Output of a DFT surrogate for real and hypothetical materials (not simulated directly).

We ran ML-HSE06 hybrid DFT on CoSb3O9 (Cc, monoclinic) and found that its optical polarizability is 20.0 Å³ per formula unit.
We ran ML-HSE06 hybrid DFT on TaOF3 (P212121) and found that its optical polarizability is 5.80 Å³ per formula unit.
We ran ML-r2SCAN and r2SCAN+rVV10 on ZrSeTe (P3m1) and found that its optical polarizability is 16.5 Å³ per formula unit.
When ScGa3Pb3Ge2O14 (P321, trigonal) is calculated with ML-HSE06 hybrid DFT, the optical polarizability is 38.6 Å³ per formula unit.